Calculated results with some random noise added

[approximate r2SCAN] HfO2 (Pca2_1), interstitial Au diffusion, polar orthorhombic, q=+3: [0 0 1] migration barrier = 2.08 eV